Estimated by a model fitted to DFT

Formula & Theory & Remark & Work of separation [J/m²] \\
\hline
Y(0001) on top of TaSi2(10−11) (C40 type) & surrogate r2SCAN+rVV10 & this method has passed no lab check, and failed one on pairs that react & 3.1 \\
In(101) on top of Nb2C(0001) (anti-CdI2 type) & surrogate r2SCAN+rVV10 & this method has passed no lab check, and failed one on pairs that react & 3.3 \\
cubic HfW2(110)/hexagonal Y5Ge3(10-10) junction & surrogate r2SCAN+rVV10 & - & 3.6 \\
trigonal HfTe2(0001)/hexagonal TaS2(0001) junction & surrogate r2SCAN+rVV10 & - & 0.4 \\
orthorhombic LaScO3(001)/tetragonal Pb2ZrTiO6(100) [perovskite (110)] junction & surrogate r2SCAN+rVV10 & - & 3.1 \\
Li(110) on top of BaSO4(100) (baryte type) & surrogate r2SCAN+rVV10 & this method failed a lab check: a work of adhesion's change between two substrates & 1 \\
orthorhombic MoP2(010)/hexagonal NbB2(10-11) junction & surrogate r2SCAN+rVV10 & - & 1.6 \\
tetragonal Nb3Si2(100)/bcc Li(110) junction & surrogate r2SCAN+rVV10 & - & 2.2 \\
tetragonal InGaSb2(100) [zincblende (110)]/orthorhombic LaFeO3(100) junction & surrogate r2SCAN+rVV10 & - & 0.8 \\
P-3m1 Ag2F(10-10) on R-3m AgInO2(01-12) & surrogate r2SCAN+rVV10 & this method failed a lab check: work of separation & 1.1 \\
Ir(001) on ZrSi2(001) (C49 structure) & surrogate r2SCAN+rVV10 & this method has passed no lab check, and failed one on pairs that react & 4.9 \\
Re(0001) on top of Ta2O5(100) (B-type pentoxide type) & surrogate r2SCAN+rVV10 & this method failed a lab check: a work of adhesion's change between two substrates & 1.3 \\
orthorhombic TiSi(110)/hexagonal Mg(10-11) junction & surrogate r2SCAN+rVV10 & - & 1.8 \\
Zn(0001) on top of BeO(11−20) (wurtzite type) & surrogate r2SCAN+rVV10 & this method failed a lab check: a work of adhesion's change between two substrates & 0.3 \\
cubic Rb2Te(111)/monoclinic SrBi2O4(100) junction & surrogate r2SCAN+rVV10 & - & 0.2 \\
cubic LaRu2(100)/fcc Pb(100) junction & surrogate r2SCAN+rVV10 & - & 1.9 \\
orthorhombic ScGe(010)/bcc K(111) junction & surrogate r2SCAN+rVV10 & - & 0.6 \\
hexagonal HfB2(10-11)/B2 ErMg(110) junction & surrogate r2SCAN+rVV10 & - & 2.9 \\
rock-salt InTe(100)/cubic HfN(100) junction & surrogate r2SCAN+rVV10 & - & 1.7 \\
WC-type ZrTe(11-20)/monoclinic NbTe2(20-1) junction & surrogate r2SCAN+rVV10 & - & 1.3 \\
pyrite-type PdAs2(111)/hexagonal Na3P(0001) junction & surrogate r2SCAN+rVV10 & this method failed a lab check: work of separation & 1.3 \\
L12 VIr3(110)/monoclinic Sr2Ru3O10(100) junction & surrogate r2SCAN+rVV10 & - & 3.1 \\
orthorhombic Ti3B4(001)/tetragonal PtS(110) junction & surrogate r2SCAN+rVV10 & this method failed a lab check: work of separation & 3.8 \\
cubic CsF(100)/cubic C(110) junction & surrogate r2SCAN+rVV10 & - & 0.3 \\